Please note that all values here are machine-learned estimates of the indicated method's results, not actual calculations or measurements. Some random noise has been added.

The binding energy Eb (positive = bound) for neutral defects obtained with ML-HSE for interstitial Ti adjacent to a Cl-for-N substitution in AlN is -0.93 eV.
Modelling Al on Hf's site next to Cl on O's site in HfSiO4 (I41/amd) with ML-HSE, one finds that the association energy for neutral pair from neutral constituents (positive means attraction) is about 6.6 eV.
Next is the nearest-neighbour configuration of the V_Se defect and the Sn-on-Mo substitution in ML MoSe$_2$, where ML-HSE puts the binding energy (cost of moving the two defects far apart, all species neutral) at about 2.4 eV.
For the binding energy of the complex (neutral defects, positive means attraction) for the Co_i–Au_i pair in CuAu-type In0.5Ga0.5As (ordered alloy structure), the ML-HSE value is about 1.06 eV.
Result for Li on Zn's site next to interstitial Co in wurtzite ZnO (P63mc), ML-HSE level, binding energy (positive if they attract) (between neutral defects): 3.6 eV.
Based on ML-HSE, the association energy (energy released on pairing, with all species neutral) for one Au atom adsorbed on the sheet and one Ti atom adsorbed on the sheet in adjacent positions in the ML MoS$_2$ lattice is estimated at 2.93 eV.
Here the binding energy (positive if they attract) (between neutral defects) for the tellurium–sulfur complex (Te_Se–S_Se) in 2H-tungsten diselenide is given by ML-HSE as about 0.2 eV.
Question: For the 1NN complex of Si occupying one S site with one Ru atom in place of a host Mo atom in ML MoS$_2$, what is the defect binding energy (pair and separate parts all uncharged, positive means bound) in ML-HSE? Answer: about 1.1 eV.
The entry for N-site Sb paired with interstitial O in c-boron nitride records the ML-HSE binding energy (positive if they attract) (between neutral defects) as 1.9 eV.
In the ML-HSE description of a Br–Cl defect pair (Br_{N}–Cl_{N}) in wurtzite gallium(III) nitride, the pair binding energy for neutral defects (energy released on pairing) is 0.02 eV.
ML-HSE predicts the pair binding energy (energy released on pairing) for neutral defects for the Na–Ba complex (Naᵢ–Ba_Zr) in HZO (HfZrO₄) (Pc, no. 7, ordered alloy) to be 5.3 eV.
The ML-HSE number for the complex binding energy for neutral pair from neutral constituents (energy released on pairing) of an arsenic–palladium defect pair (AsSi–PdHf) in Hf1 O4 Si1 (I41/amd, tetragonal) is 5.7 eV.
